# A fitted model's guesses for known or invented materials

compound & space group & system & theory & remark & result \\
\hline
AuLa₈Ge₅ & I4̄ & - & ML-r²SCAN & - & mean sound speed 2.0 km s⁻¹ \\
Zn₂Y₂In & P4/mbm & - & ML-r²SCAN & - & elastic modulus c13 56 GPa \\
RuSr5Y6 & Cmmm & - & ML-r²SCAN & - & ρλ 40 ×10⁻¹⁶ Ω m² \\
non-crystalline S₃₃Sb₄₈Sr₈Te₁₁ & - & - & ML-r2SCAN+rVV10 & a learned potential made the glass & average bond length 2.73 Å \\
CrGa₃O₅ & Pca2₁ & - & ML-r2SCAN+U & - & maximum local magnetic moment 2.8 Bohr magnetons \\
Cr3(As2O7)2 & P-1 & - & ML-r2SCAN+U & - & paramagnetic Curie temperature θ_p -12 K \\
CuPt₄Zr₅ & P4/m & - & ML-r²SCAN & - & Debye temperature from the mean phonon frequency 244 K \\
P4/ncc Sr3SiO5(101) on P4/nmm LaOF(001), fit 2 & - & - & ML-r2SCAN+rVV10 & - & interface dipole potential -1.3 eV \\
Os₅Ca₆ & Immm & - & ML-r²SCAN & - & volume-normalized absorption cross section of a small nanosphere in water (700–1350 nm) 6.0 μm²/μm³ \\
RuGaY₄Te₂ & P2/m & - & ML-r2SCAN+rVV10 & - & visible transmittance T_vis at a film thickness of 10 nm 38 % \\
Y₄CPSe₂ & P2/m & neutral V_Y, Y-rich & ML-r²SCAN & - & formation energy of the unrelaxed defect 4.7 eV \\
CdK₂GeTeSe₃ & Cm & - & ML-r2SCAN with spin–orbit coupling & - & conduction-band spin splitting Δ_c 0 meV \\